Estimates for ideal, clean interfaces

Ti₃Al(101̄0)/TiSb₂(112) by surrogate r2SCAN+rVV10 → work of separation W_sep 3.26 J/m²
LaCuOS(001)/CaCl₂(100) by surrogate r2SCAN+rVV10 → work of separation W_sep 0.53 J/m²
La₃TaO₇(100)/Sr₂B₂O₅(001) by surrogate r2SCAN+rVV10 → work of separation W_sep 0.97 J/m²
Ca(001)/HfO₂(110) (polar orthorhombic hafnia type) interface by surrogate r2SCAN+rVV10 (remark: this method failed a lab check: a work of adhesion's change between two substrates) → work of separation W_sep 1.55 J/m²
BeTe(100)/Si(100) by surrogate r2SCAN+rVV10 → work of separation W_sep 1.28 J/m²
P63/mmc BN(0001) on Pm-3m BaSnO3(110) by surrogate r2SCAN+rVV10 → work of separation W_sep 0.72 J/m²
K(110)/scheelite-type LiYF₄(112) interface by surrogate r2SCAN+rVV10 (remark: this method failed a lab check: a work of adhesion's change between two substrates) → work of separation W_sep 0.41 J/m²
SrTl(110)/PtSn₂(110) by surrogate r2SCAN+rVV10 → work of separation W_sep 1.47 J/m²
LaRh₂(110)/Sr₃BiN(110) by surrogate r2SCAN+rVV10 (remark: this method failed a lab check: work of separation) → work of separation W_sep 1.96 J/m²
Nb₂GaC(0001)/PtCoO₂(011̄2) by surrogate r2SCAN+rVV10 → work of separation W_sep 4.24 J/m²
Pd₃Te₂(010)/hexagonal NbN(101̄0) by surrogate r2SCAN+rVV10 → work of separation W_sep 1.29 J/m²
TmIn₃(110)/Zr₅Ge₃(101̄0) by surrogate r2SCAN+rVV10 → work of separation W_sep 2.75 J/m²
MgCu₂(100)/Ca₄Bi₂O(001) by surrogate r2SCAN+rVV10 (remark: this method failed a lab check: work of separation) → work of separation W_sep 1.61 J/m²
MgI₂(011̄1)/Ag₅SbS₄(010) by surrogate r2SCAN+rVV10 → work of separation W_sep 0.33 J/m²
YbPd(110)/trigonal SiO₂(101̄1) by surrogate r2SCAN+rVV10 (remark: this method failed a lab check: work of separation) → work of separation W_sep 2.85 J/m²
RuAl(110)/GaF₃(011̄2) by surrogate r2SCAN+rVV10 (remark: this method failed a lab check: work of separation) → work of separation W_sep 0.72 J/m²